Estimates for ideal, clean interfaces

ML-estimated r2SCAN+rVV10 gives Co₂MnSn(100) on top of Ca₄P₂O(001) (remark: this method failed a lab check: work of separation) an ideal work of separation of 1.93 J m-2.

ML-estimated r2SCAN+rVV10 gives SrMg(111) on top of LaYO₃(110) (remark: this method failed a lab check: work of separation) an ideal work of separation of 1.37 J m-2.

ML-estimated r2SCAN+rVV10 predicts that Cmcm Pd3Te2(110) on I4/m Ti4O5(100) has an ideal work of separation of 2.42 J m-2.

ML-estimated r2SCAN+rVV10 predicts that Ccce AuSn4(001) on P-3m1 MgCl2(0001) (remark: this method failed a lab check: work of separation) has an ideal work of separation of 0.18 J m-2.

ML-estimated r2SCAN+rVV10 predicts that Cu₃Al(100) on top of MgAu(111) has an ideal work of separation of 2.34 J m-2.

ML-estimated r2SCAN+rVV10 gives Ni₃B(001) on top of triclinic HfZrO₄(101) [baddeleyite (-101)] (remark: this method failed a lab check: work of separation) an ideal work of separation of 2.3 J m-2.

ML-estimated r2SCAN+rVV10 predicts that Ti₃AlC(111) on top of CaSe(100) (remark: this method failed a lab check: work of separation) has an ideal work of separation of 1.11 J m-2.

ML-estimated r2SCAN+rVV10 predicts that Fe(110) bonded to LaPO₄(001) (monazite type) (remark: this method failed a lab check: a work of adhesion's change between two substrates) has an ideal work of separation of 1.05 J m-2.

ML-estimated r2SCAN+rVV10 predicts that Ti₃SiC₂(10-12) on top of TaMoN(001) has an ideal work of separation of 2.6 J m-2.

ML-estimated r2SCAN+rVV10 predicts that TaNi₃(010) on top of NaMgAs(001) (remark: this method failed a lab check: work of separation) has an ideal work of separation of 1.95 J m-2.

ML-estimated r2SCAN+rVV10 gives F-43m GaSb(100) on I4/mmm K2MgH4(001) an ideal work of separation of 0.33 J m-2.

ML-estimated r2SCAN+rVV10 predicts that Ti₅Al₂C₃(0001) on top of Ti(10-11) has an ideal work of separation of 4.24 J m-2.

ML-estimated r2SCAN+rVV10 predicts that FeAs₂(010) on top of Al₄C₃(0001) has an ideal work of separation of 0.58 J m-2.

ML-estimated r2SCAN+rVV10 gives ZrN(100) on top of Bi₁₂GeO₂₀(100) (remark: this method failed a lab check: work of separation) an ideal work of separation of 2.07 J m-2.

ML-estimated r2SCAN+rVV10 gives TiO(20-1) on top of LiGa(100) an ideal work of separation of 1.53 J m-2.

ML-estimated r2SCAN+rVV10 gives Nb₃Au(110) on top of PdCu₃(110) an ideal work of separation of 4.67 J m-2.

ML-estimated r2SCAN+rVV10 gives ZnSnP₂(100) on top of ScF₃(100) an ideal work of separation of 0.69 J m-2.

ML-estimated r2SCAN+rVV10 gives BiAlO₃(11-20) on top of cubic CdSe(110) an ideal work of separation of 0.79 J m-2.

ML-estimated r2SCAN+rVV10 gives ZrC(100) on top of Ti₉Se₂(010) an ideal work of separation of 2.62 J m-2.

ML-estimated r2SCAN+rVV10 gives P63/mmc K3As(10-10) on F-43m AlAs(110) an ideal work of separation of 0.39 J m-2.

ML-estimated r2SCAN+rVV10 gives NiSb(10-11) on top of MnPd(110) an ideal work of separation of 2.83 J m-2.

ML-estimated r2SCAN+rVV10 gives Al(111) on Ta2B(101) (CuAl2 structure) (remark: this method has passed no lab check, and failed one on pairs that react) an ideal work of separation of 3.69 J m-2.

ML-estimated r2SCAN+rVV10 gives ScSb(100) on top of Ti₃B₄(001) an ideal work of separation of 1.85 J m-2.

ML-estimated r2SCAN+rVV10 gives RbLuO₂(0001) on top of WSe₂(0001) an ideal work of separation of 0.34 J m-2.